Surrogate-model predictions

rutile GeO2, As in interstitial configuration carrying total charge +5 by ML-estimated r2SCAN → migration energy 1.34 eV
HfO2, Co interstitial in the +1 charge state, polar orthorhombic by surrogate r2SCAN → migration energy 2.07 eV
ZrO2, vacancy-mediated Mo_Zr (V_Zr partner) in the -2 charge state, monoclinic by surrogate r2SCAN → migration energy 3.09 eV
SiC (space group P63mc), K migration by the vacancy mechanism, 4H, on C's site, paired with a vacancy of C, charge +1 by estimated HSE06 → migration energy 4.76 eV